Q: What does ML-r2SCAN give for Sr3IrN3 in P63/m?
A: The shear-wave speed c_s is 2.56 km s⁻¹.

Q: What does ML-r2SCAN give for BaCaAg12 in P-31m?
A: The shear-wave speed c_s is 1.62 km s⁻¹.

Q: What does ML-r2SCAN+rVV10 give for La10GeTe8Pt in I4/m, tetragonal?
A: The shear-wave speed c_s is 2.06 km s⁻¹.

Task: estimate the ML-r2SCAN result for Th2Rh in I4/mcm, tetragonal.
Answer: shear-wave speed c_s 1.33 km s⁻¹